# Estimates from a network trained on simulations for materials that may not exist

[ML-r²SCAN+rVV10] amorphous Hf69Ca22B9 oxynitride with 12% N (remark: a learned potential made the glass): mass density ρm = 7.7 g/cm³
[ML-r²SCAN+rVV10] a-Si0.38Zr0.32Al0.3O1.35N0.34 (remark: a learned potential made the glass): mass density ρm = 3.7 g/cm³
[ML-r²SCAN+rVV10] a-Te79Sb12S5Ba4 (remark: a learned potential made the glass): mass density ρm = 5.7 g/cm³
[ML-r²SCAN+rVV10] amorphous Zn85Ga15 oxide (remark: a learned potential made the glass): mass density ρm = 5.4 g/cm³